Estimated by a model fitted to DFT

elemental silicon, complex of a substitutional Au dopant and a substitutional Co dopant ($\mathrm{Au_{Si}}$–$\mathrm{Co_{Si}}$) by surrogate HSE (remark: shallow levels aren't counted) → (+/0) CTL above the VBM 0.02 eV
4H-SiC in P63mc, I on Si's site next to Sr on C's site by ML-HSE (remark: shallow levels aren't counted) → (-/2-) CTL above the VBM 3.06 eV